Values estimated by a neural network (not calculations).

| compound | functional | unrelaxed work of separation [J/m²] |
|---|---|---|
| monolayer BiOBr on an Ir(110) electrode | ML-r²SCAN+rVV10 | 0.76 |
| monolayer MoSe2 on a Cu(110) electrode | ML-r²SCAN+rVV10 | 1.01 |
| monolayer GeS on HfTe2 | ML-r²SCAN+rVV10 | 0.27 |
| monolayer h-BN on a VS2 electrode | ML-r²SCAN+rVV10 | 0.29 |
| monolayer MoTe2 on a Rh(100) electrode | ML-r²SCAN+rVV10 | 1.78 |
| monolayer GeSe on MoSi2(110) | ML-r²SCAN+rVV10 | 1.45 |
| monolayer ZrS2 on a Ni(111) electrode | ML-r²SCAN+rVV10 | 1.60 |
| monolayer GaSe on PtTe | ML-r²SCAN+rVV10 | 0.28 |
| monolayer arsenene on a V(110) electrode | ML-r²SCAN+rVV10 | 2.90 |
| monolayer arsenene on Cu(100) | ML-r²SCAN+rVV10 | 1.23 |
| monolayer GaS on an Y(0001) electrode | ML-r²SCAN+rVV10 | 5.50 |
| monolayer SnSe on a Pt3Sn(111) electrode | ML-r²SCAN+rVV10 | 1.59 |
| monolayer WSi2N4 on AuAl2(111) | ML-r²SCAN+rVV10 | 0.30 |
| monolayer HfSe2 on a Sn(101) electrode | ML-r²SCAN+rVV10 | 0.39 |
| monolayer SnS on a TaSe2 electrode | ML-r²SCAN+rVV10 | 0.38 |
| monolayer BiOI on an Ir(100) electrode | ML-r²SCAN+rVV10 | 0.97 |